compound  space group  system  method  result
GeInNi2Sb  No. 129  -  ML-DFT-r2SCAN  elastic stiffness constant C44 41 GPa
BeNiSnTe4  No. 82  -  ML-r²SCAN+rVV10 and r²SCAN  k²_max (thickness-shear mode) 1 %
CuMg2Pd3  No. 123  -  ML-DFT-r2SCAN  maximum Drude plasma frequency 6.1 eV
O6SbSr4  No. 167  (01-12) surface plane  ML-DFT-r2SCAN  mean in-plane tensile surface stress 0.9 N/m